tetragonal Mg7Pd3RhAu5 (space group P4/mmm, tetragonal); ML-r²SCAN; plasma energy 6.27 eV
hexagonal CaPd2Ga (space group P63/mmc, hexagonal); ML-r²SCAN; plasma energy 5.79 eV
tetragonal La6YAl (space group P4/mmm, tetragonal); ML-r²SCAN; plasma energy 3.00 eV
tetragonal Cu2PdGeS4 (space group I-42m, tetragonal); ML-r2SCAN+rVV10, from the Fermi surface; mean free-carrier plasma frequency ωpl 2.52 eV
orthorhombic Zr2Al5CS8 (space group Fmmm, orthorhombic); ML-r²SCAN; plasma energy 2.30 eV
tetragonal LiPd2Ga (space group P4/mmm, tetragonal); ML-r²SCAN; plasma energy 6.05 eV
monoclinic Ti4Mo5 (space group C2/m, monoclinic); ML-r²SCAN; plasma energy 4.09 eV
Ni2NbSn (space group P63/mmc); ML-r²SCAN; plasma energy 2.72 eV
V3CrW4O20 (space group Pmma); ML-r2SCAN+U; plasma energy 1.37 eV
ScPd2Ge2 (space group I4/mmm); ML-r²SCAN; plasma energy 5.13 eV
BaNb2Ni9 (space group R-3m); ML-r²SCAN; plasma energy 2.23 eV
orthorhombic PdPtZn (space group Cmcm, orthorhombic); ML-r²SCAN; plasma energy 6.22 eV
tetragonal La5GeTe4 (space group P4/mmm, tetragonal); ML-r2SCAN+rVV10; plasma energy 3.52 eV
tetragonal NbGa3Cu3Rh (space group I4mm, tetragonal); ML-r²SCAN; plasma energy 3.88 eV
monoclinic La2Au2In3 (space group C2/m, monoclinic); ML-r²SCAN; plasma energy 3.61 eV
monoclinic LaScRu2Ge4 (space group Pm, monoclinic); ML-r²SCAN; plasma energy 3.32 eV